Surrogate-model predictions

formula	symmetry	system	theory	remark	result
wurtzite ZnO	-	C on O's site next to Sn on Zn's site	ML-estimated HSE06	-	binding energy for C_O(0) + Sn_Zn(+2) → C_O–Sn_Zn(+2) 0.67 eV
4H-SiC	-	pair made of a vanadium dopant on a silicon site and the lithium interstitial	ML-predicted HSE06 hybrid DFT	-	binding energy of the complex (vanadium_Si (q = +1) + Liᵢ (q = +1) ⇌ (vanadium_Si-Liᵢ) (q = +2), energy released on pairing) 0.08 eV
ZnS	-	interstitial Zr carrying total charge 0, zinc-blende	ML-predicted r2SCAN	-	long-range migration barrier 1.14 eV
Ga2O3	C2/m	+2 state of interstitially diffusing Ta, β-phase	estimated r2SCAN	-	migration barrier 1.22 eV
wurtzite AlN	P63mc	P on N's site next to interstitial N	surrogate HSE06	-	pair binding energy (P_N(0) + N_i(+1) → P_N–N_i(+1)) 0.91 eV
monoclinic HfO2	-	Lu_Hf-P_Hf pair	ML-HSE06	shallow levels aren't counted	location of ε(+2/+1) above the valence band edge 0.26 eV
rutile SnO2	-	Al in place of one Sn atom paired with Na on the Sn site	surrogate HSE06	-	binding energy of the complex formed via Al_Sn(0) + Na_Sn(-1) → Al_Sn–Na_Sn(-1) 1.19 eV
α-Al2O3	-	complex of La at an Al site and an extra, interstitial Cl atom	surrogate HSE06	-	binding energy when E_F lies at the conduction band's bottom 0.66 eV
beta-Si3N4	P63/m	interstitial Fe atom and Te substituting for N on neighbouring sites	ML-estimated HSE06	-	binding energy of the complex formed via Te_N(+1) + Fe_i(0) → Te_N–Fe_i(+1) 0.45 eV
diamond-cubic Ge	Fd-3m	Li on Ge's site next to Sn on Ge's site	estimated HSE06	-	binding energy (positive if they attract) (Li_Ge(-1) + Sn_Ge(0) → Li_Ge–Sn_Ge(-1)) 0.45 eV
monoclinic ZrO2	-	Mg_Zr-Y_Zr pair	surrogate HSE06	shallow levels aren't counted	distance of the -1/-3 level below the conduction band 3.51 eV
cubic BN	-	nearest-neighbour pair of Ba at a site normally held by B and the Ge_B substitutional defect	ML-HSE06	-	fixed-charge binding energy for Ba_B(+1) + Ge_B(+1) → Ba_B–Ge_B(+2) -0.23 eV
alpha-quartz SiO2	P3221	As_Si-Cu_i complex	ML-predicted HSE06	-	binding energy (Fermi level at mid-gap) 1.2 eV
rock-salt MgO	-	Li on Mg's site next to Ni on Mg's site	surrogate HSE06	shallow levels aren't counted	distance of the 0/-1 level below the conduction band 4.77 eV
HfZrO4	Pc	complex of substitutional Sb on the Zr site and Mg substituting for Zr at nearest-neighbour separation, an ordered alloy	ML-estimated HSE06	-	fixed-charge binding energy for Mg_Zr(0) + Sb_Zr(+1) → Mg_Zr–Sb_Zr(+1) 0.38 eV
bulk 2H-MoS2	-	1NN complex of a single Y atom replacing Mo with an extra Cl atom between lattice sites	surrogate HSE06	shallow levels aren't counted	energy of the 0/-1 transition below the conduction band bottom 1.16 eV
LaAlO3	R-3c	S migration by the interstitial mechanism, rhombohedral, charge -2	estimated r2SCAN	-	migration barrier 1.3 eV
romarchite (SnO)	-	Si replacing a Sn atom paired with a K atom at an interstitial site	ML-HSE06	-	binding energy (positive if they attract) (between neutral defects) 0.24 eV
tetragonal SrTiO3	-	Nb on the Ti sublattice immediately neighbouring the Hf-on-Sr substitution	estimated HSE06	shallow levels aren't counted	E(+2/+1) − E_VBM 3.3 eV
fluorite CaF2	-	substitutional As on the F site and an interstitial Co atom side by side	ML-estimated HSE06	-	binding energy in the neutral charge state 3.93 eV
HfSiO4	I41/amd	La on the Hf sublattice and one C atom in an interstitial position side by side	ML-estimated HSE06	-	binding energy (positive if they attract) (La_Hf(-1) + C_i(-1) → La_Hf–C_i(-2)) 0.08 eV
C	Fd-3m	Mg_C-K_i pair	estimated HSE06	-	binding energy (positive if they attract) (Fermi level at mid-gap) 2.97 eV
zinc-blende InP	F-43m	B in place of one In atom paired with an extra, interstitial N atom	ML-estimated HSE06	shallow levels aren't counted	location of ε(0/-1) above the valence band edge 0.97 eV
bixbyite In2O3	-	selenium replacing an oxygen atom paired with a vacant indium site	ML-HSE06	shallow levels aren't counted	+3/+1 level, VBM-referenced 1.63 eV